At the ML-DFT (r2SCAN) level, CeZr6Sn16MnO48 [C2/m] shows a Young's modulus of 252 GPa.
At the ML-DFT (r2SCAN) level, SrPdCuGa [R3m] shows an interband ε2 (1.25 eV) of 7.9.
At the ML-r2SCAN shifted to the HSE06 gap+SOC level, PuSe2I [Pmmn] shows a refractive index at 589 nm (along c) of 2.66.
According to ML-DFT (r2SCAN), K3As5O9 [P31m] has a hole mass (in the ab plane) of 4.1 m_e.
At the ML-r2SCAN+U level, BaNiFe(PO4)2 [C2/c] shows a log moment slope with log volume of 0.02.
At the ML-DFT (r2SCAN) level, BaAu2Ga2Sn [P-3m1] shows a resistivity times mean free path along best axis of 11.5 ×10⁻¹⁶ Ω m².
According to ML-HSE06+SOC, In0.875Ga0.125P/AlAs on GaAs(001) has an estimated first layer's gap of 1.49 eV.
According to ML-DFT (r2SCAN), GeCaMnSe3 [Cmcm] has a mean field temperature of 256 K.
At the ML-r2SCAN+rVV10 shifted to the HSE06 gap level, SnTeO4 [Pnma] shows a refractive index at 589 nm (along c) of 2.14.
According to ML-r2SCAN+rVV10, an Al(111)/ZnSiAs2(110) junction has an interface dipole of -0.50 eV.
According to ML-DFT (r2SCAN), Sr2Ir3CrPd4 [P-4m2] has a reflectance (633 nm) of 59.4 %.
At the ML-r2SCAN+U+rVV10 level, CrN6H18Br7 [C2/m] shows a hydrostatic bulk modulus of 17 GPa.
At the ML-DFT (r2SCAN) level, NbRu [P213] shows a reflectance (dip in reflectance) of 56.9 %.
At the ML-r2SCAN+rVV10 level, Cs3Y2I9 [P63/mmc] shows a highest phonon frequency of 205 cm-1.
According to ML-DFT (r2SCAN), CaCoPtSi2 [Pc] has an interband ε2 (1.5 eV) of 21.5.
According to ML-DFT (r2SCAN), K2UZrTe4 [P2/m] has an estimated band gap with spin-orbit coupling of 0.00 eV.